Estimates for ideal, clean interfaces

zinc carbonate (10-14) grown on hexagonal cadmium sulfide (11-20)
functional: surrogate r²SCAN+rVV10
ideal work of separation: 0.29 J/m2

potassium(110)/bismuth oxychloride (001) interface
functional: surrogate r²SCAN+rVV10
remark: this method failed a lab check: a work of adhesion's change between two substrates
ideal work of separation: 0.72 J/m2

trimolybdenum silicide (110) grown on silver phosphate (110)
functional: surrogate r²SCAN+rVV10
remark: this method failed a lab check: work of separation
ideal work of separation: 3.09 J/m2

NbRh3(110) grown on ε-GaSe(0001)
functional: surrogate r²SCAN+rVV10
remark: this method failed a lab check: work of separation
ideal work of separation: 1.36 J/m2

R-3m NiCl2(0001) on Pnma GeSe(100)
functional: surrogate r²SCAN+rVV10
ideal work of separation: 0.29 J/m2

Nb3Si(100) grown on zirconium silicon selenide (001)
functional: surrogate r²SCAN+rVV10
ideal work of separation: 1.8 J/m2

nickel germanide (001) grown on cubic hafnium oxide (110)
functional: surrogate r²SCAN+rVV10
remark: this method failed a lab check: work of separation
ideal work of separation: 1.06 J/m2

scandium borate (10-11) grown on dicalcium stannide (100)
functional: surrogate r²SCAN+rVV10
ideal work of separation: 1.16 J/m2

lanthanum ferrite (100) grown on cubic zinc sulfide (100)
functional: surrogate r²SCAN+rVV10
ideal work of separation: 0.97 J/m2

C2/m TaAs2(10-1) on P63/mmc Ti3SiC2(0001)
functional: surrogate r²SCAN+rVV10
ideal work of separation: 3.42 J/m2

silver(100) grown on tin dioxide (101)
functional: surrogate r²SCAN+rVV10
remark: this method failed a lab check: work of separation
ideal work of separation: 1.31 J/m2

V2B3(010) grown on indium nitride (11-20)
functional: surrogate r²SCAN+rVV10
remark: this method failed a lab check: work of separation
ideal work of separation: 3.06 J/m2

zirconium(0001) grown on copper tungsten sulfide (001)
functional: surrogate r²SCAN+rVV10
remark: this method failed a lab check: work of separation
ideal work of separation: 2.23 J/m2

hafnium(10-11) grown on iron(II,III) oxide (110)
functional: surrogate r²SCAN+rVV10
ideal work of separation: 3.67 J/m2

tungsten diboride (10-12) grown on trititanium aluminide (0001)
functional: surrogate r²SCAN+rVV10
ideal work of separation: 5.08 J/m2

I-42d MgGeP2(100) on I-42d CuAlS2(101)
functional: surrogate r²SCAN+rVV10
ideal work of separation: 0.69 J/m2

zinc(0001)/Al-terminated Ta2AlC(0001) interface
functional: surrogate r²SCAN+rVV10
remark: this method has passed no lab check, and failed one on pairs that react
ideal work of separation: 1.98 J/m2

ScRh3(100) grown on osmium(0001)
functional: surrogate r²SCAN+rVV10
ideal work of separation: 5.2 J/m2

Nb2Se3(10-1) grown on hafnium germanate (001)
functional: surrogate r²SCAN+rVV10
remark: this method failed a lab check: work of separation
ideal work of separation: 0.62 J/m2

Fm-3m Cu(111) on I4/mmm NbPd3(001)
functional: surrogate r²SCAN+rVV10
ideal work of separation: 3.84 J/m2

titanium(0001)/magnesium fluoride (100) interface
functional: surrogate r²SCAN+rVV10
remark: this method failed a lab check: a work of adhesion's change between two substrates
ideal work of separation: 0.98 J/m2

potassium bromide (100) grown on YNiBi(100)
functional: surrogate r²SCAN+rVV10
ideal work of separation: 0.66 J/m2

platinum(001)/corundum-type gallium oxide (11−20) interface
functional: surrogate r²SCAN+rVV10
remark: this method failed a lab check: a work of adhesion's change between two substrates
ideal work of separation: 1.42 J/m2

Co2MnSi(211) grown on YCu5(10-10)
functional: surrogate r²SCAN+rVV10
ideal work of separation: 3.57 J/m2

Fd-3m SrPd2(111) on I-42m Cu2HgGeS4(103)
functional: surrogate r²SCAN+rVV10
remark: this method failed a lab check: work of separation
ideal work of separation: 1.9 J/m2

Fm-3m ThN(100) on P6/mmm YCu5(0001)
functional: surrogate r²SCAN+rVV10
ideal work of separation: 2.26 J/m2

ThGe(100) grown on hexagonal cadmium sulfide (10-10)
functional: surrogate r²SCAN+rVV10
remark: this method failed a lab check: work of separation
ideal work of separation: 1.07 J/m2

hafnium dihydride (112) grown on MgPdF6(01-12)
functional: surrogate r²SCAN+rVV10
remark: this method failed a lab check: work of separation
ideal work of separation: 5.2 J/m2

PtSn2(111) grown on sodium iodide (100)
functional: surrogate r²SCAN+rVV10
remark: this method failed a lab check: work of separation
ideal work of separation: 0.29 J/m2

I-42d CuBS2(103) on Fddd RuAl2(111)
functional: surrogate r²SCAN+rVV10
ideal work of separation: 1.93 J/m2

P42/mnm SnO2(110) on P21/c Ba3As14(010)
functional: surrogate r²SCAN+rVV10
ideal work of separation: 1.17 J/m2

tantalum disilicide (10-11) grown on LiPd(10-11)
functional: surrogate r²SCAN+rVV10
ideal work of separation: 3.09 J/m2